Surrogate-model predictions

ML-r²SCAN+rVV10 run on hexagonal WC(10-10)/hexagonal NbSe2(0001) interface finished: work of separation = 0.71 J/m^2
ML-r²SCAN+rVV10 run on anti-ThCr2Si2-type Gd2BiO2(001)/orthorhombic HfSi2(010) interface finished: work of separation = 2.52 J/m^2
ML-r²SCAN+rVV10 run on hexagonal ZrB2(11-20)/fcc Au(110) interface finished: work of separation = 3.05 J/m^2
ML-r²SCAN+rVV10 run on Fm-3m Co2FeAl(110) on P4/nmm SmSF(001) (remark: this method failed a lab check: work of separation) finished: work of separation = 1.64 J/m^2
ML-r²SCAN+rVV10 run on chalcopyrite MgGeP2(110)/antifluorite Na2O(110) interface finished: work of separation = 1.6 J/m^2
ML-r²SCAN+rVV10 run on In(101) on LiYF4(101) (scheelite structure) (remark: this method failed a lab check: a work of adhesion's change between two substrates) finished: work of separation = 0.29 J/m^2
ML-r²SCAN+rVV10 run on kesterite Cu2ZnSnS4(001)/cubic SrO(100) interface finished: work of separation = 1.22 J/m^2
ML-r²SCAN+rVV10 run on fcc Pd(100)/hexagonal NiSb(0001) interface finished: work of separation = 3.63 J/m^2
ML-r²SCAN+rVV10 run on Pm-3m LuPd(100) on Pm-3m Ca3SnO(100) (remark: this method failed a lab check: work of separation) finished: work of separation = 1.33 J/m^2
ML-r²SCAN+rVV10 run on hexagonal Ru(10-10)/C15 YPt2(110) interface finished: work of separation = 3.96 J/m^2
ML-r²SCAN+rVV10 run on P21/m Ir4Si5(001) on Fddd TiSi2(111) finished: work of separation = 2.85 J/m^2
ML-r²SCAN+rVV10 run on cubic ZrRu(110)/tetragonal ThOTe(001) interface (remark: this method failed a lab check: work of separation) finished: work of separation = 1.39 J/m^2